Surrogate-model predictions

C at a site normally held by O as a nearest neighbour of the Mn-on-Ti substitution in rutile TiO2 in P42/mnm was studied in surrogate HSE06, where its complex binding energy with E_F at mid-gap equals 0.97 eV. Within estimated HSE06, the N interstitial as a nearest neighbour of Cl at a site normally held by C in 4H-SiC is found to have a binding energy, neutral complex from neutral partners of 2.24 eV. Within ML-estimated HSE06, the Ga_Zn substitutional defect adjacent to the Zn vacancy in zinc-blende ZnSe is found to have a complex binding energy for total charge 0 of 0.58 eV. Within ML-estimated HSE06, the Ba_Hf-Na_Hf pair in monoclinic HfO2 in P21/c is found to have a charge-neutral pair binding energy of 1.99 eV. A complex of a Be_Al substitution and a nickel atom at an interstitial site in α-Al2O3 was studied in estimated HSE06, where its binding energy at E_F = mid-gap equals 1.1 eV. Within ML-estimated HSE06, substitutional Sc on the In site and Sn substituting for In on neighbouring sites in bixbyite In2O3 is found to have a binding energy of the neutral pair of 0.03 eV. Ag at a site normally held by Si and the O_i defect on neighbouring sites in β-Si3N4 was studied in surrogate HSE06, where its charge-conserving binding energy for Ag_Si(+1) + O_i(0) → Ag_Si–O_i(+1) equals 1.01 eV. A nearest-neighbor pair of a nitrogen vacancy and copper substituting for gallium in alpha-GaN was studied in surrogate HSE06, where its binding energy of the pair in charge state 0 equals 1.78 eV. The Mg_Zn substitutional defect with a single Ta atom replacing Zn as its nearest neighbour in wurtzite ZnO was studied in ML-estimated HSE06, where its binding energy, neutral complex from neutral partners equals 0.01 eV. Within surrogate HSE06, As on O's site next to a vacancy of Ga in beta-Ga2O3 in C2/m is found to have a binding energy of the pair in charge state +5 of 7.99 eV. Hf on Sn's site next to interstitial C in alpha-SnO was studied in estimated HSE06, where its binding energy (positive if they attract) (between neutral defects) equals 0.4 eV. Within ML-estimated HSE06, a complex of O replacing a Ti atom and Zr in place of one Ti atom in tetragonal SrTiO3 is found to have a neutral-state association energy of 0.04 eV. Within estimated HSE06, a complex of the As-on-Ge substitution and a single Co interstitial at nearest-neighbour separation in rutile GeO2 is found to have a binding energy of the complex formed via As_Ge(+1) + Co_i(+1) + e⁻ → As_Ge–Co_i(+1) of 0.6 eV. Within ML-HSE06, the V_Te-F_i pair in zinc-blende ZnTe is found to have a pair binding energy for a Fermi level at the valence band's top of 1.03 eV. The Li_Zr-Si_O pair in monoclinic ZrO2 was studied in ML-HSE06, where its fixed-charge binding energy (q = -3) equals 1.12 eV. Within ML-DFT-HSE06, a vacancy of O next to interstitial vanadium (V, which isn't a vacancy) in α-quartz SiO2 in P3221 is found to have an Eb for Fermi energy at mid-gap (isolated defects minus complex) of 0.91 eV.